Estimates from a network trained on simulations for known or invented materials (not first-principles results):

compound, functional, remark, Ec − EF at the interface [eV]
"fcc Al(110) contact on monoclinic Ga4GeO8(20-1), lattice match 2", ML-r2SCAN+rVV10 with HSE06 band edges, this method failed a lab check, 0.02
Fm-3m Pd(110) on P42/mbc SeO2(100), ML-r2SCAN+rVV10 with HSE06 band edges, this method failed a lab check, 1.40
Pm-3m TiIr3(100) on F-43m ZnS(110), ML-r2SCAN+rVV10 with HSE06 band edges, this method failed a lab check, 1.16
L10 MnPt(110) contact on rock-salt MgO(100), ML-r2SCAN+rVV10 with HSE06 band edges, this method failed a lab check, 3.22
monoclinic CoGe(110) contact on orthorhombic SrV2O6(001), ML-r2SCAN+rVV10 with HSE06 band edges, this method failed a lab check, 0.64
TaN(11-20) [P-6m2] contact on β-Zr2N2S(0001), ML-r2SCAN+rVV10 with HSE06 band edges, this method failed a lab check, -0.10
hexagonal NbN(10-10) contact on tetragonal Sr4P2O(110), ML-r2SCAN+rVV10 with HSE06 band edges, this method failed a lab check, 1.73
cubic LaZn(110) contact on tetragonal HgCdTe2(100) [zincblende (110)], ML-r2SCAN+rVV10 with HSE06 band edges, this method failed a lab check, -0.42
Im-3m Nb(111) on P63/mmc InGaO3(10-10), ML-r2SCAN+rVV10 with HSE06 band edges, this method failed a lab check, 0.04
cubic HoTl(110) contact on cubic GaSb(100), ML-r2SCAN+rVV10 with HSE06 band edges, this method failed a lab check; 4f levels left out, 0.49
L10 NbIr(101) contact on hexagonal GaS(0001), ML-r2SCAN+rVV10 with HSE06 band edges, this method failed a lab check, 0.68
tetragonal CoSn2(101) contact on hexagonal BaAgSb(0001), ML-r2SCAN+rVV10 with HSE06 band edges, this method failed a lab check, 0.80
fcc Au(110) contact on monoclinic As2S3(010), ML-r2SCAN+rVV10 with HSE06 band edges, this method failed a lab check, 1.03
"fcc Au(110) contact on cubic CsPbCl3(110), lattice match 3", ML-r2SCAN+rVV10 with HSE06 band edges, this method failed a lab check, 0.86
Fm-3m Al(111) on Pnma YScO3(100), ML-r2SCAN+rVV10 with HSE06 band edges, this method failed a lab check, 1.97
Pnma NiGe(101) on Fm-3m HgF2(111), ML-r2SCAN+rVV10 with HSE06 band edges, this method failed a lab check, -0.14
cubic DyH2(110) contact on rock-salt MgO(100), ML-r2SCAN+rVV10 with HSE06 band edges, this method failed a lab check; 4f levels left out, 1.98
hexagonal Ti2AlC(0001) contact on tetragonal ZnSnAs2(100), ML-r2SCAN+rVV10 with HSE06 band edges, this method failed a lab check, 0.30
P63/mmc Lu(10-11) on R-3 BaSnF6(10-10), ML-r2SCAN+rVV10 with HSE06 band edges, this method failed a lab check, 0.52
"trigonal Ni2In3(0001) contact on rhombohedral Al2O3(0001), lattice match 3", ML-r2SCAN+rVV10 with HSE06 band edges, this method failed a lab check, 4.58
hexagonal Zr(10-11) contact on rock-salt LiF(100), ML-r2SCAN+rVV10 with HSE06 band edges, this method failed a lab check, 4.40
tetragonal Pd4Se(110) contact on trigonal HfS2(0001), ML-r2SCAN+rVV10 with HSE06 band edges, this method failed a lab check, 0.37
Im-3m Ta(110) on C2/m As2Te3(001), ML-r2SCAN+rVV10 with HSE06 band edges, this method failed a lab check, 0.10
monoclinic Nb2Se(001) contact on cubic CdS(110), ML-r2SCAN+rVV10 with HSE06 band edges, this method failed a lab check, 0.11
cubic V3Sb(100) contact on cubic CsCl(110), ML-r2SCAN+rVV10 with HSE06 band edges, this method failed a lab check, 1.69
C49 ZrSi2(001) contact on orthorhombic SrGa2Te4(010), ML-r2SCAN+rVV10 with HSE06 band edges, this method failed a lab check, 0.15
rhombohedral Sb(01-15) contact on cubic MgAl2O4(111), ML-r2SCAN+rVV10 with HSE06 band edges, this method failed a lab check, 3.93
Fm-3m NbC(100) on P4mm PbTiO3(210), ML-r2SCAN+rVV10 with HSE06 band edges, this method failed a lab check, 0.58
orthorhombic ScSi(001) contact on cubic C(100), ML-r2SCAN+rVV10 with HSE06 band edges, this method failed a lab check, 4.22
NaCl-type ThGe(100) contact on cubic SrTiO3(100), ML-r2SCAN+rVV10 with HSE06 band edges, this method failed a lab check, 0.21
"hexagonal Cr2AlC(0001) contact on trigonal BaMg2As2(0001), lattice match 2", ML-r2SCAN+rVV10 with HSE06 band edges, this method failed a lab check, 0.10
tetragonal CoPt(001) contact on orthorhombic CuSbS2(100), ML-r2SCAN+rVV10 with HSE06 band edges, this method failed a lab check, 0.75